Estimates for ideal, clean interfaces

[ML-predicted r2SCAN+rVV10] Fd-3m YRh2(110) on Fm-3m Pt(111): work of separation = 4.3 J/m²
[ML-predicted r2SCAN+rVV10] film of TaIr3(111) on Te2O5(100) (remark: this method failed a lab check: work of separation): work of separation = 2.76 J/m²
[ML-predicted r2SCAN+rVV10] film of TbHg(100) on Ac(100): work of separation = 2 J/m²
[ML-predicted r2SCAN+rVV10] film of Ni(111) on RbBr(110) (remark: this method failed a lab check: work of separation): work of separation = 0.41 J/m²
[ML-predicted r2SCAN+rVV10] Fm-3m Pt(111) on P4/mmm NbIr(100): work of separation = 5.3 J/m²
[ML-predicted r2SCAN+rVV10] film of Tl(0001) on PtS(100) (remark: this method failed a lab check: work of separation): work of separation = 1.74 J/m²
[ML-predicted r2SCAN+rVV10] film of TiTe2(0001) on WSi2(001): work of separation = 0.86 J/m²
[ML-predicted r2SCAN+rVV10] film of NdMg2(111) on PbS(110) (remark: this method failed a lab check: work of separation): work of separation = 1.87 J/m²
[ML-predicted r2SCAN+rVV10] I-4 Zr3Te(110) on Fm-3m ScAs(100): work of separation = 2.35 J/m²
[ML-predicted r2SCAN+rVV10] film of Ti2O(10-10) on Ta6S(001): work of separation = 4.57 J/m²
[ML-predicted r2SCAN+rVV10] film of SrNbO3(010) on orthorhombic SrZrO3(001) (remark: this method failed a lab check: work of separation): work of separation = 1.5 J/m²
[ML-predicted r2SCAN+rVV10] R-3m LiPb(10-11) on I41/amd ThCl4(101) (remark: this method failed a lab check: work of separation): work of separation = 0.58 J/m²